Output of a DFT surrogate for possibly hypothetical materials:

1. La4Zn3BN9 [P21/c]: ML-r2SCAN ε$_s$ 25.8
2. amorphous Te$_{0.4}$Ge$_{0.3}$Se$_{0.17}$As$_{0.13}$: ML-r2SCAN+rVV10 (remark: a learned potential made the glass) per-atom formation energy 0.01 eV/atom
3. CaLu$_2$Sb$_2$P$_6$O$_{24}$(10-14) surface [R-3], from the bulk band edges: ML-r2SCAN+U VBM depth below vacuum 7.92 eV
4. amorphous Ge$_{0.45}$Pb$_{0.24}$Si$_{0.16}$Hf$_{0.15}$O$_x$: ML-r2SCAN+rVV10 (remark: a learned potential made the glass) mass density ρ$_m$ 5.63 g cm⁻³
5. Ru$_3$Bi gate electrode on amorphous ZrO$_2$: ML-r2SCAN (remark: a learned potential made the glass; this method failed a lab check) EWF 4.35 eV
6. LaAsTe(001)/Bi$_2$TeO$_5$(100) heterointerface: ML-r2SCAN+rVV10 with HSE06 band edges band offset VBM(LaAsTe) − VBM(Bi$_2$TeO$_5$) 2.65 eV
7. RhIn on Si(001): ML-r2SCAN with HSE06 band edges (remark: this method failed a lab check) n-SBH 0.65 eV
8. NbLi$_3$S$_4$ [I-43m]: ML-r2SCAN+rVV10 (remark: without LO-TO splitting) highest optical phonon frequency at Γ 428 cm-1
9. scheelite-structured CaMoO$_4$(112) with a Fe(110) overlayer: ML-r2SCAN+rVV10 (remark: this method failed a lab check) separation work 1.22 J/m^2
10. ZrScMgN$_3$ [P3m1]: ML-r2SCAN bulk modulus B 193 GPa
11. Sn$_2$VNaI$_6$Br$_2$ [P2]: ML-r2SCAN+U+rVV10 electron effective mass 4.5 m0
12. CsZr(H₃AsO₄)(HAsO₄)₂ [P-1]: ML-HSE06 predicted energy gap 3.85 eV
13. Co$_6$YSi$_6$ [P6/mmm]: ML-r2SCAN bulk modulus B 203 GPa
14. amorphous Ge24Si10Se49Te17: ML-r2SCAN+D3 (remark: a learned potential made the glass) ΔE$_{form}$ -0.18 eV/atom
15. Y3Sc4Si4 [Immm]: ML-r2SCAN modulus of rigidity 57 GPa
16. amorphous Sn7In8Se81Te4: ML-r2SCAN+rVV10 (remark: a learned potential made the glass) per-atom formation energy -0.10 eV/atom
17. Ru$_2$AuYO$_6$ [Aea2]: ML-r2SCAN ΔE$_f$ -1.60 eV/atom
18. GaPdHoLi(110) surface [F-43m]: ML-r2SCAN+rVV10 E$_{vac}$ − E$_F$ 3.48 eV
19. NiTl on amorphous SiO2: ML-r2SCAN (remark: a learned potential made the glass; this method failed a lab check) EWF 3.77 eV
20. HfO2 [P21/c], N on O's site: ML-PBE0 (remark: further charges may be stable) (0/-) defect level above the top of the valence band 2.50 eV
21. BiTa gate electrode on amorphous ZrO$_2$: ML-r2SCAN (remark: a learned potential made the glass) work of separation W$_{sep}$ without relaxation 0.30 J/m^2
22. BeBi$_2$S$_5$ [Imm2]: ML-r2SCAN+rVV10 ΔE$_f$ -0.45 eV/atom
23. amorphous As$_{0.5}$Te$_{0.29}$Se$_{0.21}$: ML-HSE06 (remark: a learned potential made the glass) predicted electronic band gap ignoring tail states 1.62 eV
24. Au$_3$In/AlSb(001) Schottky junction: ML-r2SCAN with HSE06 band edges (remark: this method failed a lab check) n-SBH 1.06 eV